Within ML-DFT (r2SCAN), Sc3NiPd (P21/m) is found to have a hyperbolic window width of 0.000 eV.
Within ML-DFT (r2SCAN), Ga1 Pd4 Sn1 (No. 62) is found to have a hyperbolic window width of 0.000 eV.
Al2 Ni2 Sr1 (No. 164) was studied in ML-DFT (r2SCAN), where its hyperbolic window width equals 0.004 eV.
Ba6Sr2Ir2Au11 (P-1) was studied in ML-DFT (r2SCAN), where its hyperbolic window width equals 0.000 eV.
Within ML-DFT (r2SCAN), Fr3 Rb3 Sc14 (No. 123) is found to have a hyperbolic window width of 0.000 eV.
ScHf2Al6 (P6/mmm) was studied in ML-DFT (r2SCAN), where its hyperbolic window width equals 0.000 eV.
Mg4Pt5Ga (P4/mmm) was studied in ML-DFT (r2SCAN), where its hyperbolic window width equals 0.000 eV.
As2 Ca1 La1 Pt2 (No. 164) was studied in ML-DFT (r2SCAN), where its hyperbolic window width equals 0.286 eV.
Ba1 Cu1 Sb2 Ti1 (No. 119) was studied in ML-DFT (r2SCAN), where its hyperbolic window width equals 0.000 eV.
Cu4 Ga4 Pd5 (No. 87) was studied in ML-DFT (r2SCAN), where its hyperbolic window width equals 0.000 eV.
Within ML-DFT (r2SCAN), IrPd2Zn4 (I4/mmm) is found to have a hyperbolic window width of 0.000 eV.
Within ML-DFT (r2SCAN), Ca3 Ga1 Ge3 Nb1 (No. 59) is found to have a hyperbolic window width of 0.065 eV.
Within ML-DFT (r2SCAN), Ag1 Ir1 Ti4 (No. 123) is found to have a hyperbolic window width of 0.000 eV.
P2 Pb1 Se1 Ti4 (No. 187) was studied in ML-DFT (r2SCAN), where its hyperbolic window width equals 0.000 eV.
Ca2 P3 Pt3 (No. 71) was studied in ML-DFT (r2SCAN), where its hyperbolic window width equals 0.000 eV.
Ge1 Mg2 Si1 Sr1 (No. 107) was studied in ML-DFT (r2SCAN), where its hyperbolic window width equals 0.000 eV.
Co4 Fe1 In1 (No. 123) was studied in ML-DFT (r2SCAN), where its hyperbolic window width equals 0.000 eV.
Within ML-DFT (r2SCAN), Au5 Co6 P4 Sc6 (No. 127) is found to have a hyperbolic window width of 0.000 eV.
Within ML-r2SCAN+rVV10, Hf1 Sn1 Te4 (No. 12) is found to have a hyperbolic window width of 0.001 eV.
Cr3 Mo1 V2 (No. 65) was studied in ML-DFT (r2SCAN), where its hyperbolic window width equals 0.000 eV.
Within ML-DFT (r2SCAN), Mo3 Nb1 Ta4 (No. 47) is found to have a hyperbolic window width of 0.000 eV.
Within ML-DFT (r2SCAN), In3 Mg3 Pt2 Ru1 (No. 189) is found to have a hyperbolic window width of 0.000 eV.
Within ML-DFT (r2SCAN), Y3Mg3PdAgZn (P-6) is found to have a hyperbolic window width of 0.000 eV.
Ca3 Pd4 Sr2 (No. 12) was studied in ML-DFT (r2SCAN), where its hyperbolic window width equals 0.000 eV.
Within ML-DFT (r2SCAN), Mn5Ru (C2/m) is found to have a hyperbolic window width of 0.000 eV.
Hf6 Ir1 Sb2 (No. 189) was studied in ML-DFT (r2SCAN), where its hyperbolic window width equals 0.000 eV.
Within ML-DFT (r2SCAN), Ni5Pt (Amm2) is found to have a hyperbolic window width of 0.000 eV.
Ca3Y3V2GaAu3 (Amm2) was studied in ML-DFT (r2SCAN), where its hyperbolic window width equals 0.000 eV.
Within ML-DFT (r2SCAN), C4 Nb1 Ti4 (No. 87) is found to have a hyperbolic window width of 0.000 eV.
Ba2 Cu1 Zn3 (No. 69) was studied in ML-DFT (r2SCAN), where its hyperbolic window width equals 0.000 eV.
Within ML-DFT (r2SCAN), Ni4GaN (C2/c) is found to have a hyperbolic window width of 0.000 eV.
Within ML-DFT (r2SCAN), Bi2 Cu2 Pd2 Sc1 Zr1 (No. 123) is found to have a hyperbolic window width of 0.000 eV.